ML estimates (not simulated directly).

Co2Pu (Fd-3m) by ML-r2SCAN -> plasma frequency 2.76 eV
Cu4GaSc2Sn (P2/m) by ML-r2SCAN -> plasma frequency 4.18 eV
Ir3PdSc4 (P4/mmm) by ML-r2SCAN -> plasma frequency 4.53 eV
LaSTe2 (I4_1/amd) by ML-r2SCAN+rVV10 -> plasma frequency 6.60 eV